Calculated results with some random noise added

## monoclinic ZrO2, interstitial Co diffusion, charge state +2, unpaired electrons: 1
approximate r2SCAN results
remark: If the spin changes on the way, to 3 unpaired electrons, the barrier in r2SCAN could be as low as 2.90 eV; If the spin changes on the way, to 3 unpaired electrons, the barrier in HSE06 could be as low as 2.59 eV
migration energy along [1 0 1]: 3.28 eV

## GaN (P63mc), Cr migration by the interstitial mechanism, wurtzite, charge +3, unpaired electrons: 3
approximate HSE06 results
migration energy barrier Em parallel to the (0 0 1) plane: 2.41 eV

## wurtzite ZnO, interstitial Ge diffusion, charge state +2
approximate r2SCAN results
remark: In r2SCAN a form with the displaced host atom further from the guest, or the host further rearranged, lies up to 0.3 eV below the lowest compact form
migration energy barrier Em parallel to the (0 0 1) plane: 0.95 eV

## zinc-blende BN, interstitial Fe diffusion, charge state +2
approximate r2SCAN results
remark: At the highest saddle the closed shell isn't the lowest electronic state
E_mig for 3D diffusion: 3.99 eV

## GaP (F-43m), Hf migration by the interstitial mechanism, zinc-blende, charge 0, unpaired electrons: 2
approximate r2SCAN results
E_mig for 3D diffusion: 1.23 eV

## θ-Al2O3, diffusion of the Zr_Al-v_Al complex, charge state -2
approximate r2SCAN results
migration energy along [0 1 0]: 2.84 eV